Q: What does ML-r2SCAN+rVV10 give for Pd(111) on NiGe(111) (MnP structure) (remark: this method failed a lab check)?
A: The work of separation W_sep is 3.35 J/m^2.

Task: estimate the ML-r2SCAN+rVV10 result for C10H10ClNO (P21).
Answer: conduction-band effective mass 5.5 mₑ

Task: estimate the ML-r2SCAN result for amorphous Ag80Zr15P5 oxide (remark: a learned potential made the glass).
Answer: static dielectric constant 17.3

Task: estimate the ML-r2SCAN result for a film of crystalline Hf3YC4 on amorphous HfO2, with 7 O/nm² at the interface (remark: a learned potential made the glass; this method failed a lab check).
Answer: EWF 3.79 eV